| crystal | space group | case | method | remark | result |
|---|---|---|---|---|---|
| β-(In0.125Ga0.875)2O3/β-(Al0.75Ga0.25)2O3 interface, pseudomorphic on β-In2O3(−201) | - | - | an ML model of a dielectric-dependent hybrid + SOC | this method failed a lab check | electron barrier from β-In0.25Ga1.75O3 into β-Al1.5Ga0.5O3 1.06 eV |
| Y24Ta3NbSe20 | R3m | - | ML-r²SCAN | - | formation energy -1.64 eV atom⁻¹ |
| Sr6ZrPt2Se12 | Cmmm | Se_Zr | ML-HSE | further charges may be stable | acceptor level (0/-1) above Ev 0.91 eV |
| BaMg(TeO3)2 | Pnma | (201) slab | ML-r²SCAN | - | ionization potential 5.63 eV |
| 3C-SiC (001)/LaS interface | - | - | ML-r2SCAN with HSE06 band edges | this method failed a lab check | electron Schottky barrier 0.67 eV |
| B4SiO8 | C2/m | - | ML-r²SCAN | without LO-TO splitting | top zone-centre optical mode 1306 cm^-1 |
| AlF3 | P4/nmm | - | ML-r²SCAN | - | average electron effective mass 0.61 m_e |
| CaY4N4 | P2/m | migration of the N vacancy, path: the easiest | ML-r2SCAN on a learned potential's paths | - | migration barrier 2.80 eV |
| SrN2O6 (111)/Tl (10-10) junction | - | - | ML-r2SCAN+rVV10 | this method failed a lab check | work of separation W_sep 0.37 J m⁻² |
| Y7Fe4C9 | C2/m | - | ML-r²SCAN | - | bare plasma frequency ωpl 1.44 eV |
| melt-quenched amorphous (ZrO2)0.429(TiO2)0.381(Ta2O5)0.119(Al2O3)0.071 | - | - | ML-r²SCAN | a learned potential made the glass | static dielectric constant ε0 21.8 |
| MnTaO4 | I41md | - | ML-PBEsol+U | - | high-frequency dielectric constant 6.62 |